Q: What does ML-r2SCAN give for hexagonal Sc2WB6 [P63/mmc]?
A: The E_form is -0.81 eV per atom.